Machine-learning estimates, not calculations

## R-3m NiCl2(0001) on Fd-3m ZnCr2O4(110)
ML-predicted r2SCAN+rVV10 results
ideal work of separation: 0.3 J/m²